Estimates from a network trained on simulations (not simulated directly):

Compound; Symmetry; System; Method; Remark; Acceptor ionization energy (0/-) [eV]
Cs2HgCd2Te3S; C2; Co_Hg; ML-r2SCAN+rVV10 with HSE06 band edges; further charges may be stable; 1.82
GeO; Pca2_1; N_O; ML-r2SCAN+rVV10 with HSE06 band edges; further charges may be stable; 0.43
Sr2MgTeO6; C2/m; Li on Sr's site; ML-DD-RSH-CAM; further charges may be stable; 1.88
CaGa2O4; P4_122; Li_Ca; ML-DD-RSH-CAM; further charges may be stable; 2.43
AgInS2; I-42d; In_S; ML-r2SCAN with HSE06 band edges; further charges may be stable; 1.54
Dy2ZnS4; Pnma; In on Dy's site; ML-r2SCAN with HSE06 band edges; "further charges may be stable; 4f levels left out"; 2.82
Ag3InF8; P1; V_F; ML-DD-RSH-CAM; further charges may be stable; 2.33
scheelite-type GdVO4; -; native vanadium interstitial; ML-DFT-HSE06; further charges may be stable; 3.65
ordered InAs0.75P0.25; Pmm2; Ga_In; ML-DFT-HSE06; further charges may be stable; 1.28
BaB2Se4; Cccm; H_i; ML-r2SCAN+rVV10 with HSE06 band edges; further charges may be stable; 1.28
Ag2ZnGeS4; I-4; N on S's site; ML-r2SCAN with HSE06 band edges; further charges may be stable; 0.67
InSiP3; Pnma; C_P; ML-DFT-HSE06; further charges may be stable; 0.04
Li2HgSnTe4; I-42m; V_Sn; ML-DD-RSH-CAM; further charges may be stable; 1.33
NaLi3SiO4; I4_1/a; V_Li; ML-DFT-HSE06; further charges may be stable; 0.95
Na2PdPtO4; P2/m; C_O; ML-r2SCAN with HSE06 band edges; further charges may be stable; 1.54
Ag2ZnSnS4; I-42m; Sb_Sn; ML-r2SCAN with HSE06 band edges; further charges may be stable; 1.21